Estimates for ideal, clean interfaces

With ML-predicted r2SCAN+rVV10, we obtain for cubic NiMnSb (111) on cubic Mo₃Ga (100) a W_sep of 3.8 J/m2.

With ML-predicted r2SCAN+rVV10, we obtain for TiSi₂ (010) (Cmcm) on orthorhombic Ag₃Sn (100) a W_sep of 2.1 J/m2.

Calculations on P63/mmc PtSb(10-10) on Fddd TiSi2(001) with ML-predicted r2SCAN+rVV10 yield a W_sep of 1.6 J/m2.

Calculations on Fm-3m Co(100) on I4/m Nb5Se4(110) with ML-predicted r2SCAN+rVV10 yield a W_sep of 2.2 J/m2.

With ML-predicted r2SCAN+rVV10, we obtain for tetragonal Ta₄N₅ (100) on hexagonal NiAs (101̄1) a W_sep of 2.3 J/m2.

Calculations on rhombohedral PdCoO₂ (011̄2) on bcc Ta (110) with ML-predicted r2SCAN+rVV10 yield a W_sep of 4.3 J/m2.

With ML-predicted r2SCAN+rVV10, we obtain for the Pt (001)/corundum-structured Al₂O₃ (112̄0) interface (remark: this method failed a lab check: a work of adhesion's change between two substrates) a W_sep of 1.4 J/m2.

Calculations on rhombohedral MoS₂ (0001) on orthorhombic MgSiN₂ (010) with ML-predicted r2SCAN+rVV10 yield a W_sep of 0.4 J/m2.

Calculations on P4/mmm MnPd(101) on I41/a CaWO4(101) with ML-predicted r2SCAN+rVV10 (remark: this method failed a lab check: work of separation) yield a W_sep of 0.9 J/m2.

With ML-predicted r2SCAN+rVV10, we obtain for TaN (112̄0) (P6̄2m) on rhombohedral LiPb (112̄0) a W_sep of 1.6 J/m2.

With ML-predicted r2SCAN+rVV10, we obtain for TiO₂ (100) (P4₂/mnm) on rhombohedral Bi₄Te₃ (101̄4) a W_sep of 0.5 J/m2.

With ML-predicted r2SCAN+rVV10, we obtain for the Au (001)/CaMoO₄ (112) interface (remark: this method failed a lab check: a work of adhesion's change between two substrates) a W_sep of 0.6 J/m2.

Calculations on hexagonal Tc (101̄1) on fcc Cu (100) with ML-predicted r2SCAN+rVV10 yield a W_sep of 4.3 J/m2.

Calculations on hexagonal Hf₅Si₃ (101̄0) on tetragonal Zn₃P₂ (100) with ML-predicted r2SCAN+rVV10 (remark: this method failed a lab check: work of separation) yield a W_sep of 2.9 J/m2.

Calculations on trigonal TiTe₂ (0001) on tetragonal NbAs (103) with ML-predicted r2SCAN+rVV10 yield a W_sep of 0.5 J/m2.

With ML-predicted r2SCAN+rVV10, we obtain for C40 NbGe₂ (101̄0) on scheelite-type CaZnF₄ (101) (remark: this method failed a lab check: work of separation) a W_sep of 1.4 J/m2.

Calculations on I4/mcm W2B(211) on Fm-3m Ni(110) with ML-predicted r2SCAN+rVV10 yield a W_sep of 4.8 J/m2.

Calculations on rhombohedral Ti₈C₅ (011̄5) on hexagonal Hf₂S (0001) with ML-predicted r2SCAN+rVV10 yield a W_sep of 3.5 J/m2.

Calculations on P6/mmm LaZn5(0001) on I4/mcm W5Si3(101) with ML-predicted r2SCAN+rVV10 yield a W_sep of 3.6 J/m2.

Calculations on ε-GaSe (0001) on rhombohedral La₂GeI₂ (0001) with ML-predicted r2SCAN+rVV10 yield a W_sep of 0.2 J/m2.

Calculations on TiAl(101) on ScPO4(100) (zircon structure) with ML-predicted r2SCAN+rVV10 (remark: this method failed a lab check: a work of adhesion's change between two substrates) yield a W_sep of 0.9 J/m2.

Calculations on monoclinic TiS₃ (101̄) on tetragonal HfO₂ (101) with ML-predicted r2SCAN+rVV10 yield a W_sep of 0.6 J/m2.

Calculations on tetragonal Sn (110) on orthorhombic Pd₇Se₄ (110) with ML-predicted r2SCAN+rVV10 yield a W_sep of 2.1 J/m2.

With ML-predicted r2SCAN+rVV10, we obtain for L10 NbIr (110) on cubic TiW (100) [bcc (100)] a W_sep of 4.8 J/m2.

Calculations on cubic PbSe (110) on chalcopyrite ZnSnSb₂ (100) with ML-predicted r2SCAN+rVV10 yield a W_sep of 0.5 J/m2.

With ML-predicted r2SCAN+rVV10, we obtain for orthorhombic Na₂PtO₂ (001) on orthorhombic MoO₃ (100) a W_sep of 0.9 J/m2.

Calculations on tetragonal Zr₂Si (001) on B₂₇-TiB (001) with ML-predicted r2SCAN+rVV10 yield a W_sep of 5 J/m2.

With ML-predicted r2SCAN+rVV10, we obtain for I4/m Ti5Se4(110) on Pnma MoGe2(100) a W_sep of 1.2 J/m2.

With ML-predicted r2SCAN+rVV10, we obtain for bcc W (100) on tetragonal Nb₅Se₄ (110) a W_sep of 2.8 J/m2.

With ML-predicted r2SCAN+rVV10, we obtain for P-62m Pd2Si(10-10) on P-31m CdAs2O6(10-11) (remark: this method failed a lab check: work of separation) a W_sep of 1.7 J/m2.

Calculations on cubic NiAl (110) on SiO₂ (100) (P4₁2₁2) with ML-predicted r2SCAN+rVV10 (remark: this method failed a lab check: work of separation) yield a W_sep of 2.1 J/m2.

Calculations on β′-NbRu (110) on C15 YPt₂ (111) with ML-predicted r2SCAN+rVV10 yield a W_sep of 4.2 J/m2.